Neural-network predictions for possibly hypothetical materials:

[ML-r2SCAN] AlB3O6 (I41md): estimated bandgap = 5.74 eV
[ML-r²SCAN on a learned potential's paths] YRh2Al3 (P6/mmm), Al migration by the vacancy mechanism, path: the easiest: barrier height for migration = 1.01 eV
[ML-r²SCAN+rVV10] CsCrPuS3 (Cmcm): Drude plasma frequency = 1.03 eV
[ML-r²SCAN+rVV10] Al61C29N10 glass (at.%, density 2.505 g/cm³) (remark: a learned potential made the glass): Young's modulus = 194 GPa
[ML-r2SCAN] K in Ni at 550 K: free energy of grain boundary segregation = -2.01 eV
[ML-r²SCAN+U and HSE06] SrFe2O(YO3)2 (P3): optical permittivity ε_opt = 4.41
[ML-r2SCAN] Mn8Sc7Si (I4/mmm): shear modulus G = 47.4 GPa
[ML-r²SCAN+rVV10] HfO2–ZrO2–Al2O3 glass (58.1 mol% HfO2, 34.4 mol% ZrO2, 7.5 mol% Al2O3) (remark: a learned potential made the glass): Young's modulus = 147 GPa
[ML-HSE06] CaBeF4 (P21): estimated bandgap = 9.96 eV
[ML-r2SCAN] Cu (Fm-3m), Ti in dilute solid solution: ΔH_sol (elemental solute reference) = 0.26 eV
[ML-PBEsol] RhZn8Ge7Al16 (I-4), (001)-oriented surface: specific surface energy = 0.98 J/m²
[ML-HSE06] BaMgHf2O6 (Cmcm): estimated bandgap = 5.47 eV
[ML-r²SCAN+rVV10 with HSE06 band edges] Pd3P2S8 (0001) covered by Co2AlSi2 (01-11) (remark: this method failed a lab check): electron injection barrier = 0.64 eV
[ML-r²SCAN+rVV10] Si0.58Al0.36Ca0.06O0.88N0.59 glass (remark: a learned potential made the glass): mass density ρ_m = 2.87 g cm⁻³
[ML-HSE06 + spin-orbit coupling] interface of ZnS0.1875Se0.4375Te0.375 with Zn0.375Mg0.625Te (substrate: InAs(001)) (remark: this method failed a lab check): conduction band offset E_c(second layer) − E_c(first layer) = 0.87 eV
[ML-r2SCAN] SrMgIn2F10 (I4/mcm): estimated bandgap = 5.30 eV
[ML-r²SCAN with HSE06 band edges] CaLa4CeNb6O24 (P-1), Nb vacancy, in the growth that favours it most (remark: further charges may be stable): formation energy with the Fermi level at midgap = 4.92 eV
[ML-r²SCAN+U and HSE06] AgCu2F6 (C2/m): static dielectric constant = 7.3
[ML-r2SCAN] CaCdAs2O7 (P3): optical permittivity ε_opt = 3.22
[ML-r²SCAN+rVV10 with HSE06 band edges] YOF (0001)–Re (0001) interface: electron injection barrier = 2.97 eV
[ML-r²SCAN+rVV10] PtTe2 contact to 1L WSSe (S side down): rigid work of separation = 0.29 J/m²
[ML-r²SCAN with HSE06 band edges] BaTaF7 (Pa-3), Si at the Ba position (Si_Ba) (remark: further charges may be stable): (+/0) charge transition level above the VBM = 5.55 eV
[ML-r²SCAN+rVV10] Mg3MnZn6S10 (P-1), Mn–S antisite pair, charge: 0: defect formation energy E_form of a closely spaced antisite pair = 6.52 eV
[ML-r2SCAN] InCuZn2 (F-43m): Drude plasma frequency = 8.12 eV
[ML-r2SCAN] B in Rh at 450 K: free energy of grain boundary segregation = -1.22 eV
[an ML model of the study of a defect (r²SCAN, against HSE06's band edges)] periclase (MgO), Li interstitial (Li_i) (remark: further charges may be stable): energy of formation of the defect with the Fermi energy at the gap centre, in the growth limit that favours it = 1.99 eV
[ML-r²SCAN+rVV10] SnO2 (100)–Nb (110) interface (remark: this method failed a lab check): work of separation W_sep = 4.34 J/m²
[ML-r²SCAN+rVV10] CaRb2Au3Sb2 (R-3m): m_h = 0.48 m_0
[ML-PBEsol] Ta2Cu3Si4HgAs (C2): K_0 = 138 GPa
[ML-r2SCAN] Ga2FeRhSb2 (I-42d): shear modulus G = 39.4 GPa
[ML-r²SCAN+rVV10] SrS (100)/Ba3Nb2O8 (01-12) interface (remark: this method failed a lab check): work of separation W_sep = 0.65 J/m²
[ML-r2SCAN] Ir (Pm-3n), Si in dilute solid solution: ΔH_sol (elemental solute reference) = -0.42 eV